At the ML-r²SCAN level, Heusler Co2LuSn shows a largest spin moment within a sphere of 1.38 μB.
At the ML-r2SCAN+U shifted to the HSE06 gap level, SrCaMo2O6 in P-1 shows a refractive index at long wavelengths of 2.77.
According to ML-HSE06+D3, tetragonal Ga2S2Te in I41md has an estimated least direct gap of 3.13 eV.
According to ML-r²SCAN, TaBi12Te3Mo4Pd2O20 in P-1 has a mean phonon frequency of 252 cm-1.
According to ML-r2SCAN shifted to the HSE06 gap, SrAcMgAsO6 in P42/mmc has an onset of direct absorption at 10 per μm of 6.21 eV.
According to ML-r²SCAN, the (10-2) surface of RaGeO3 in P2 has an estimated gap at face of 3.51 eV.
According to ML-r²SCAN, monoclinic Sc3CdC2 (scandium cadmium carbide) in C2/m has a reflectance (633 nm) of 49.0 %.
According to ML-r2SCAN+U, monoclinic Y2ScInO6 (yttrium scandium indium oxide) in Pm has a zero point energy of 61.0 meV/atom.
According to ML-r²SCAN, monoclinic FrCr5S8 (francium chromium sulfide) in C2/m has an estimated least direct gap with spin-orbit coupling of 1.34 eV.
At the ML-r²SCAN level, monoclinic Tb3Co2Ge4 (terbium cobalt germanide) in C2/m shows a reflectance (450 nm) of 43.7 %.
At the ML-r²SCAN level, orthorhombic Zr3NbC3 (zirconium niobium carbide) in Cmcm shows a states at Fermi level with spin-orbit coupling of 0.339 per eV per atom.
At the ML-r²SCAN level, Ta6Nb6As7 in P-3m1 shows a reflectance (450 nm) of 50.4 %.